Surrogate-model predictions

When the Mg_Ti-Ni_Sr complex in tetragonal SrTiO3 is calculated with surrogate HSE06, the binding energy evaluated at the host's own trapped hole's level is 0.5 eV.
When diffusing In interstitials carrying total charge +3 in cuprite Cu2O is calculated with estimated HSE06, the kinetic barrier to long-range diffusion is 0.61 eV.
When the C interstitial in the 0 charge state in La2O3 in P-3m1 (hexagonal) is calculated with ML-estimated r2SCAN, the migration enthalpy is 1.52 eV.
We ran ML-r2SCAN on the +2 state of Cu in interstitial configuration in SiO2 (α-quartz) and found that its diffusion barrier is 0.13 eV.
When C in place of one N atom next to a Fe atom at an interstitial site in wurtzite AlN is calculated with estimated HSE06 (remark: shallow levels aren't counted), the transition level above valence band (+3/+2) is 0.15 eV.
We ran surrogate HSE06 on Sb on Si's site next to a vacancy of C in 4H-SiC (remark: shallow levels aren't counted) and found that its energy of the +3/+2 transition below the conduction band bottom is 2.39 eV.
We ran ML-estimated HSE06 on Ta at a site normally held by Ga adjacent to the Na-on-Ga substitution in ZB GaAs and found that its pair binding energy at total charge -1 is 0.69 eV.
When I on O's site next to interstitial O in monoclinic HfO2 is calculated with surrogate HSE06 (remark: shallow levels aren't counted), the ε(-1/-3) − E_V is 5.43 eV.
We ran ML-estimated HSE06 on substitutional N on the O site immediately neighbouring the In-on-Ti substitution in anatase TiO2 and found that its binding energy of the complex formed via In_Ti(-1) + N_O(+5) → In_Ti–N_O(+4) is 0.67 eV.
When La on Hf's site next to Se on O's site in zircon-type HfSiO4 is calculated with ML-estimated HSE06, the reaction energy gain for La_Hf(+1) + Se_O(+4) → La_Hf–Se_O(+5) is 1.33 eV.
We ran surrogate HSE06 on substitutional Te on the N site with the Ga vacancy as its nearest neighbour in wurtzite GaN in P63mc (remark: shallow levels aren't counted) and found that its ε(+1/0) above the valence band maximum is 1.35 eV.
When the As_O substitutional defect directly beside an extra Li atom between lattice sites in bixbyite In2O3 is calculated with ML-predicted HSE06, the binding energy (positive if they attract) (Fermi level at mid-gap) is -0.57 eV.
When a nearest-neighbor pair of F on the O site and As at an Al site in α-Al2O3 is calculated with ML-HSE06 (remark: shallow levels aren't counted), the position of the +3/+2 level above the VBM is 3 eV.
We ran ML-r2SCAN on W_Ru bound to a nearest-neighbour Ru vacancy in Ru in P63/mmc (hcp) and found that its migration barrier is 2.43 eV.
When the Mn_Zr-N_O pair in Hf0.5Zr0.5O2 in hafnia's polar orthorhombic form, with Hf and Zr in alternate (001) planes is calculated with ML-HSE06 (remark: shallow levels aren't counted), the 0/-1 ionization level above the VBM is 2.38 eV.
We ran surrogate HSE06 on Al on Sc's site next to interstitial Cl in cubic Sc2O3 and found that its complex binding energy, Al_Sc(0) + Cl_i(-1) → Al_Sc–Cl_i(-1) is 0.68 eV.
We ran estimated HSE06 on magnesium substituting for carbon next to a chlorine atom at an interstitial site in diamond and found that its energy gain upon Mg_C(-1) + Cl_i(0) → Mg_C–Cl_i(-1) is 4.36 eV.
When B substituting for Si next to a N_i interstitial in β-Si3N4 is calculated with surrogate HSE06, the binding energy (positive if they attract) (B_Si(0) + N_i(+1) → B_Si–N_i(+1)) is 2.38 eV.
When an interstitial Cr atom paired with an interstitial N atom at nearest-neighbour distance in silicon is calculated with surrogate HSE06, the binding energy associated with Cr_i(+1) + N_i(0) → Cr_i–N_i(+1) is 1.46 eV.
When the first-neighbour pair formed by the Ba-on-Ge substitution and one Zr atom in place of a host Ge atom in quartz-type GeO2 is calculated with ML-estimated HSE06, the binding energy with pair and constituents neutral is 0.92 eV.
When N substituting for O and the Sn_Al substitutional defect side by side in rhombohedral LaAlO3 in R-3c is calculated with estimated HSE06 (remark: shallow levels aren't counted), the +2/+1 charge-state transition energy above the VBM is 1.13 eV.
We ran ML-estimated HSE06 on C on W's site next to interstitial Se in bulk 2H-WSe2 and found that its binding energy (positive if they attract) (C_W(-1) + Se_i(0) → C_W–Se_i(-1)) is 0.54 eV.
We ran ML-predicted HSE06 on an empty F lattice site with B occupying one Ca site as its nearest neighbour in CaF2 in Fm-3m (remark: shallow levels aren't counted) and found that its 0/-1 ionization level above the VBM is 8.07 eV.
When Ca on the Zn sublattice next to Sb at a site normally held by Zn in wurtzite ZnO in P63mc is calculated with ML-estimated HSE06 (remark: shallow levels aren't counted), the ε(+3/+2) referenced to the valence band edge is 1.52 eV.
When an empty Sn lattice site paired with the Hf_Sn substitutional defect at nearest-neighbour distance in rutile SnO2 is calculated with ML-estimated HSE06, the binding energy of the pair in charge state 0 is 1.06 eV.
When a single Se atom replacing As as a nearest neighbour of the Ti-on-Al substitution in zinc-blende AlAs is calculated with surrogate HSE06 (remark: shallow levels aren't counted), the transition level above valence band (+1/0) is 1.37 eV.
We ran surrogate HSE06 on Ga on N's site next to a vacancy of N in orthorhombic Si2N2O and found that its fixed-charge binding energy for Ga_N(-2) + v_N(-1) → Ga_N–v_N(-3) is 0.17 eV.
We ran ML-HSE06 on one Li atom in an interstitial position in the first coordination shell of interstitial O in monoclinic ZrO2 in P21/c (remark: shallow levels aren't counted) and found that its +2/+1 level relative to the VBM is 0.71 eV.
When interstitial lanthanum diffusion in YOF in R-3m (rhombohedral, charge +3) is calculated with ML-estimated r2SCAN, the migration energy is 2.47 eV.
We ran surrogate HSE06 on the Ni_Ge substitutional defect with a single Li atom replacing Ge as its nearest neighbour in diamond-cubic Ge and found that its binding energy (Fermi level at mid-gap) is 1.24 eV.
When Ta-site Y with an adjacent Ta vacancy in TaN (WC-type) is calculated with ML-predicted r2SCAN, the migration barrier is 3.9 eV.
When the O vacancy beside a Li atom occupying a Ce site in ceria (CeO2) is calculated with estimated HSE06 (remark: shallow levels aren't counted), the location of ε(-1/-2) above the valence band edge is 3.4 eV.